Surrogate-model predictions for known or invented materials (not calculations).

| formula | symmetry | method | formation enthalpy with spin-orbit coupling [eV/atom] |
|---|---|---|---|
| NdPtSn | P-62m | ML-r²SCAN | -1.12 |
| Cu6Ni7Sb8Au | P4mm | ML-r²SCAN | -0.04 |